Compound, Symmetry, Case, Functional, Remark, Result
ZrAl3(001)/Ag3PSe4(010) interface, -, -, ML-r2SCAN+rVV10 with HSE06 band edges, this method failed a lab check, n-type Schottky barrier 0.6 eV
C impurity in Pt at T = 400 K, -, -, ML-r²SCAN, -, ΔG_seg at grain boundaries -0.4 eV
Cr2Rb3Br9, No. 194, temp. 300 K, ML-r2SCAN+U+rVV10, -, kL (no isotope scattering) 0.4 W/m-K
Sn4Pd2Ba3, No. 12, (001) surface, ML-r²SCAN, -, work function Φ 3.1 eV
a-Sn0.62Ga0.26W0.06Ge0.06Ox, -, -, ML-r²SCAN, a learned potential made the glass, DC dielectric constant 14
Zn12Tb, No. 139, -, ML-r²SCAN, -, Drude plasma energy ħΩ_p 5.7 eV
"a-Ge–As–Te–Se (36 at.% Ge, 34 at.% As, 25 at.% Te and 5 at.% Se)", -, -, ML-r2SCAN+rVV10, a learned potential made the glass, elastic modulus (E) 32 GPa
Ba6Eu3Nb3W5O30, R3, -, ML-r²SCAN, -, bulk modulus B0 127 GPa
amorphous magnesium barium oxynitride (Mg0.79Ba0.21O0.091N0.606), -, -, ML-r²SCAN, a learned potential made the glass, DC dielectric constant 14
Hf2N2S, No. 71, "Se_S, at the defect's most favorable μ limit", ML-r2SCAN with HSE06 band edges, further charges may be stable, formation energy with the Fermi level at midgap 0.0 eV
VO2Br, No. 11, -, ML-HSE, -, predicted energy band gap 2.0 eV
CoAl in contact with diamond(001), -, -, ML-r2SCAN with HSE06 band edges, this method failed a lab check, n-type Schottky barrier 4.3 eV
Pd3Mn2TiYPr, No. 123, -, ML-r²SCAN, -, shear modulus G 35 GPa
In9Sc3C4Cl2O4, No. 38, -, ML-r²SCAN, -, bulk modulus B0 61 GPa
CaTh(PO4)2 (calcium thorium phosphate), No. 119, -, ML-HSE, -, predicted energy band gap 7.2 eV
two-layer YBr3, -, -, ML-r2SCAN+rVV10, this method failed a lab check, interlayer separation energy 0.16 J m-2
Na in contact with ZnO(000-1), -, -, ML-r2SCAN with HSE06 band edges, this method failed a lab check, n-type Schottky barrier 0.3 eV
amorphous Hf34In25Sn22Ga19 oxide, -, -, ML-r2SCAN with HSE06's shift, a learned potential made the glass; this method failed a lab check, predicted optical band gap Eg from the Tauc plot 3.4 eV
Mg3Y electrode on a-SiO2, -, -, ML-r²SCAN, a learned potential made the glass; this method failed a lab check, EWF 3.3 eV
Co2Pd4Ge5, No. 63, (010) surface, ML-r²SCAN, -, work function Φ 4.6 eV
Rh2TeO6, No. 13, temperature: 300, ML-r²SCAN, -, "isotopically pure average lattice thermal conductivity at 300 K (r2SCAN, BTE) 27 W/m-K"
CoRuF6, R-3, -, ML-r²SCAN, -, electron effective mass m* 20 m_0
Ga4CoSm, No. 63, "neutral V_Co, under cobalt-rich conditions", ML-r²SCAN, -, defect formation energy 0.7 eV
hexagonal CdS(0001)A covered by K2Te(110), -, -, ML-r2SCAN+rVV10 with HSE06 band edges, -, hole barrier from K2Te into CdS 0.5 eV